Surrogate-model predictions

Task: estimate the ML-estimated r2SCAN+rVV10 result for tetragonal AgAlS2(103) covered by fcc Pd(100) (remark: this method failed a lab check: work of separation).
Answer: W_sep 2.23 J m⁻²

Q: What does ML-estimated r2SCAN+rVV10 give for Pb(001) on GeO2(100) (rutile structure) (remark: this method failed a lab check: a work of adhesion's change between two substrates)?
A: The W_sep is 0.47 J m⁻².

Q: What does ML-estimated r2SCAN+rVV10 give for tetragonal YSi2(001) covered by monoclinic MoO2(010)?
A: The W_sep is 1.91 J m⁻².

Q: What does ML-estimated r2SCAN+rVV10 give for body-centered tetragonal In(110) covered by cubic LaPd3(100)?
A: The W_sep is 2.95 J m⁻².

Q: What does ML-estimated r2SCAN+rVV10 give for fcc Pd(111) covered by rhombohedral PtTe(0001)?
A: The W_sep is 2.18 J m⁻².

Task: estimate the ML-estimated r2SCAN+rVV10 result for Cr(110) on PtSi(111) (MnP structure) (remark: this method has passed no lab check, and failed one on pairs that react).
Answer: W_sep 3.43 J m⁻²

Task: estimate the ML-estimated r2SCAN+rVV10 result for orthorhombic SrSi6N8(010) covered by hexagonal YB2(10-10) (remark: this method failed a lab check: work of separation).
Answer: W_sep 3.21 J m⁻²

Task: estimate the ML-estimated r2SCAN+rVV10 result for orthorhombic Nb5B6(010) covered by orthorhombic ScGe2(021).
Answer: W_sep 3.89 J m⁻²

Task: estimate the ML-estimated r2SCAN+rVV10 result for 1:2 ordered perovskite Ba3MgNb2O9(11-20) covered by antiperovskite Ti3AlC(110) (remark: this method failed a lab check: work of separation).
Answer: W_sep 2.4 J m⁻²

Q: What does ML-estimated r2SCAN+rVV10 give for P21/c HfO2(11-1) on R-3m CuGaO2(01-12)?
A: The W_sep is 1.55 J m⁻².

Task: estimate the ML-estimated r2SCAN+rVV10 result for γ-Bi2MoO6(110) covered by fcc Pt(100) (remark: this method failed a lab check: work of separation).
Answer: W_sep 1.2 J m⁻²

Q: What does ML-estimated r2SCAN+rVV10 give for orthorhombic SrSnO3(001) covered by cubic InP(110)?
A: The W_sep is 1.44 J m⁻².

Q: What does ML-estimated r2SCAN+rVV10 give for orthorhombic Gd3NbO7(010) covered by tetragonal Cr5B3(001) (remark: this method failed a lab check: work of separation)?
A: The W_sep is 1.89 J m⁻².

Q: What does ML-estimated r2SCAN+rVV10 give for tetragonal Ni2B(101) covered by α-Pt2Si(100)?
A: The W_sep is 3.75 J m⁻².

Task: estimate the ML-estimated r2SCAN+rVV10 result for Fm-3m Th(100) on Fm-3m TaC(100).
Answer: W_sep 2.68 J m⁻²

Q: What does ML-estimated r2SCAN+rVV10 give for tetragonal HfO2(001) covered by cubic V3Sb(100) (remark: this method failed a lab check: work of separation)?
A: The W_sep is 2.11 J m⁻².

Q: What does ML-estimated r2SCAN+rVV10 give for cubic CaTe(100) covered by fcc Rh(111) (remark: this method failed a lab check: work of separation)?
A: The W_sep is 1.6 J m⁻².

Q: What does ML-estimated r2SCAN+rVV10 give for hexagonal Dy(0001) covered by rhombohedral Sb(0001)?
A: The W_sep is 1.48 J m⁻².

Task: estimate the ML-estimated r2SCAN+rVV10 result for cubic Cu3TaS4(110) covered by rhombohedral MgTiO3(01-12).
Answer: W_sep 0.68 J m⁻²

Task: estimate the ML-estimated r2SCAN+rVV10 result for monoclinic Zn3Mo2O9(001) covered by monoclinic NbSe3(10-1) (remark: this method failed a lab check: work of separation).
Answer: W_sep 0.28 J m⁻²

Q: What does ML-estimated r2SCAN+rVV10 give for P63/mmc Cd(10-10) on P-6m2 TaN(10-10)?
A: The W_sep is 1.02 J m⁻².

Task: estimate the ML-estimated r2SCAN+rVV10 result for tetragonal Ca3BN3(110) covered by cubic LaNi2(100) (remark: this method failed a lab check: work of separation).
Answer: W_sep 1.63 J m⁻²

Task: estimate the ML-estimated r2SCAN+rVV10 result for CuAu(101) on Mo-ended MoB2(0001) (rhombohedral MoB2 structure) (remark: this method has passed no lab check, and failed one on pairs that react).
Answer: W_sep 3.72 J m⁻²

Task: estimate the ML-estimated r2SCAN+rVV10 result for CdSb-type ZnAs(100) covered by hexagonal WC(10-11) (remark: this method failed a lab check: work of separation).
Answer: W_sep 2.35 J m⁻²

Q: What does ML-estimated r2SCAN+rVV10 give for Pm-3n Mo3Ge(100) on Pnnm CrB4(101)?
A: The W_sep is 3.81 J m⁻².

Q: What does ML-estimated r2SCAN+rVV10 give for NaCl-type ThSe(100) covered by cubic Yb(100)?
A: The W_sep is 1.01 J m⁻².

Task: estimate the ML-estimated r2SCAN+rVV10 result for orthorhombic CaNb2O4(010) covered by orthorhombic SrSn(010) (remark: this method failed a lab check: work of separation).
Answer: W_sep 0.82 J m⁻²

Task: estimate the ML-estimated r2SCAN+rVV10 result for tetragonal TiGa3(001) covered by tetragonal SrGa4(112).
Answer: W_sep 2.09 J m⁻²

Task: estimate the ML-estimated r2SCAN+rVV10 result for fluorite-type DyH2(111) covered by MAX-phase Zr2InN(0001).
Answer: W_sep 2.27 J m⁻²

Q: What does ML-estimated r2SCAN+rVV10 give for I4/mmm In(110) on C2/m Ga4GeO8(001) (remark: this method failed a lab check: work of separation)?
A: The W_sep is 0.94 J m⁻².

Task: estimate the ML-estimated r2SCAN+rVV10 result for Rh(001) on Ni2B(112) (CuAl2 structure) (remark: this method has passed no lab check, and failed one on pairs that react).
Answer: W_sep 4.62 J m⁻²

Q: What does ML-estimated r2SCAN+rVV10 give for orthorhombic LaYO3(110) covered by orthorhombic SrZnO2(001)?
A: The W_sep is 1.47 J m⁻².